Surrogate-model predictions

We ran surrogate r2SCAN+rVV10 on P-6m2 NbN(10-12) on I-42d MgSiAs2(101) (remark: this method failed a lab check: work of separation) and found that its interfacial work of separation is 2.7 J/m². We ran surrogate r2SCAN+rVV10 on I-42m Ag2ZnSnS4(001) on Aem2 Bi2TeO5(100) and found that its interfacial work of separation is 0.4 J/m². We ran surrogate r2SCAN+rVV10 on Zr5Te6(11-20) (P-3m1)/PtTe(0001) (R-3m) and found that its interfacial work of separation is 1 J/m². When LaCd(100) (Pm-3m)/Ag2ZnSnS4(110) (I-42m) is calculated with surrogate r2SCAN+rVV10 (remark: this method failed a lab check: work of separation), the interfacial work of separation is 3.1 J/m². When TmAu(100) (Pm-3m)/ErAs(100) (Fm-3m) is calculated with surrogate r2SCAN+rVV10, the interfacial work of separation is 2 J/m². We ran surrogate r2SCAN+rVV10 on Pnnm PtGe2(110) on Pm-3m HoRh(111) and found that its interfacial work of separation is 3.1 J/m². We ran surrogate r2SCAN+rVV10 on Fm-3m NiSi2(110) on Fm-3m PtIn2(111) and found that its interfacial work of separation is 1.6 J/m². We ran surrogate r2SCAN+rVV10 on a Pb(111) coating on O-terminated PtCoO2(01−11) (delafossite structure) (remark: this method has passed no lab check, and failed one on pairs that react) and found that its interfacial work of separation is 1.7 J/m².